Estimates for ideal, clean interfaces

Fm-3m Al(100) on P63/mmc Ho(10-11); ML-predicted r2SCAN+rVV10; work of separation 2.6 J/m²
In(101) on Na2O(110) (antifluorite structure); ML-predicted r2SCAN+rVV10 (remark: this method failed a lab check: a work of adhesion's change between two substrates); work of separation 1 J/m²